ML estimates for known or invented materials:

With ML-r²SCAN, we obtain for cubic Rh3Mg intermetallic (Pm-3n) a formation energy of -0.20 eV per atom.

With ML-r2SCAN with HSE06 band edges, we obtain for La5Si3 on ZnO(0001) (remark: this method failed a lab check) an electron barrier of -0.50 eV.

Calculations on hexagonal Si4C3S (P6_3/mmc) with ML-r²SCAN yield a shear modulus of 69 GPa.

With ML-r²SCAN, we obtain for triclinic LiBiS2 (lithium bismuth sulfide) (P-1) a shear modulus of 17.8 GPa.

With ML-GGA-PBEsol, we obtain for tetragonal CoPdGe (cobalt palladium germanide) (I4/mmm) a phonon-limited resistivity at 300 K of 14.8 μΩ cm.

With ML-r²SCAN, we obtain for Fe3Co3Si2B (P-62m) a plasma frequency of 3.05 eV.

With ML-r2SCAN+rVV10, we obtain for the ML Bi2Se3/Bi(0001) interface a unrelaxed work of separation of 0.34 J/m².

With ML-r²SCAN, we obtain for Fr2NaGaF6 (R-3m) a formation energy of -3.05 eV per atom.

Calculations on tetragonal Ca7HgAs8P8(210) surface (I4_1/amd) (from the bulk band edges) with ML-HSE yield an ionization energy of 4.72 eV.

With ML-r2SCAN+rVV10, we obtain for NiAl(110)/δ-MoN-structured MoN(0001) (remark: this method failed a lab check) a work of separation of 3.00 J/m².

With ML-r2SCAN+rVV10, we obtain for Au and Bi on each other's sites in CaAuBi (F-43m) (charge: 0) an energy to exchange two nearby atoms of 3.56 eV.

With ML-r²SCAN, we obtain for tetragonal TaSi (tantalum silicide) (P4/nmm) a mean linear thermal expansion at 300 K of 6.8 ppm/K.

With ML-r²SCAN, we obtain for a neutral Hf vacancy in Hf4Pt4RhSn3 (P-43m) (Hf-rich) a formation energy of 3.71 eV.

With ML-r2SCAN+rVV10 with HSE06 band edges, we obtain for the ML BiOI/CoSi2(111) interface (remark: this method failed a lab check) an electron barrier of 0.06 eV.

With ML-r2SCAN+rVV10, we obtain for the (30-4) facet of monoclinic platinum(II) sulfate (PtSO4) (P2_1) an ionization energy of 7.05 eV.

Calculations on the (010) facet of monoclinic mercury(I) perrhenate (HgReO4) (P2_1/c) with ML-r2SCAN+rVV10 yield an ionization energy of 7.84 eV.

Calculations on (B2O3)0.37(MgO)0.384(CaO)0.151(SiO2)0.096 glass with ML-r2SCAN+rVV10 (remark: a learned potential made the glass) yield a density of 2.51 g/cm³.

With ML-RPBE, we obtain for the (311) facet of monoclinic copper nickel tin sulfide (Cu2NiSnS4) (C2) an adsorption energy of O by RPBE of 1.73 eV.

Calculations on orthorhombic Lu2NiO4 (lutetium nickel oxide) (Cccm) with ML-r2SCAN+U yield a shear modulus of 64 GPa.

Calculations on the (001) facet of orthorhombic Zr2C3 (zirconium carbide) (Amm2) with ML-GGA-PBEsol yield a work function of 4.37 eV.

With ML-r²SCAN, we obtain for Bi45Ge12Si20Se23 glass (at.%) (remark: a learned potential made the glass) a static dielectric constant of 23.7.

Calculations on the (11-26) facet of rhombohedral ZnReO3 (zinc rhenium oxide) (R32) with ML-r²SCAN yield a surface energy of 1.39 J/m².

With ML-HSE06 + SOC, we obtain for In0.5Al0.5As0.3125P0.6875/Hg0.375Zn0.5Cd0.125S, (001) orientation, at the in-plane lattice constant of GaAs (remark: this method failed a lab check) a hole barrier from the first layer into the second of 0.62 eV.

Calculations on the (010) facet of orthorhombic LaAg4Mg2 intermetallic (Cmmm) with ML-r²SCAN yield a surface energy of 0.91 J/m².